Machine-learning estimates, not calculations

| Formula | Method | Remark | Result |
|---|---|---|---|
| Mo(110)/Sr2Ta2O7(010) interface | ML-predicted r2SCAN+rVV10 | this method failed a lab check: work of separation | work per unit area to separate the interface into two free surfaces 1.14 J m⁻² |
| TiIr3(110)/WB2(0001) interface | ML-predicted r2SCAN+rVV10 | - | work per unit area to separate the interface into two free surfaces 6.21 J m⁻² |
| Cu3Au(111) on α-cristobalite-structured SiO2(001) | ML-predicted r2SCAN+rVV10 | this method failed a lab check: a work of adhesion's change between two substrates | reversible work per unit area to separate the interface into two free surfaces 1.54 J m⁻² |
| YbHg(100)/FeSn(20-21) interface | ML-predicted r2SCAN+rVV10 | - | work per unit area to separate the interface into two free surfaces 1.93 J m⁻² |
| Cu(001) on ε-TaN-structured TaN(10−11) | ML-predicted r2SCAN+rVV10 | this method has passed no lab check, and failed one on pairs that react | reversible work per unit area to separate the interface into two free surfaces 2.85 J m⁻² |
| Pnma SrCO3(001) on Fm-3m Rb2Te(111) | ML-predicted r2SCAN+rVV10 | - | work per unit area to separate the interface into two free surfaces 0.61 J m⁻² |
| V3Sb(110)/HfTe5(010) interface | ML-predicted r2SCAN+rVV10 | - | work per unit area to separate the interface into two free surfaces 2.59 J m⁻² |
| Au(100)/Fe(100) interface | ML-predicted r2SCAN+rVV10 | - | work per unit area to separate the interface into two free surfaces 4 J m⁻² |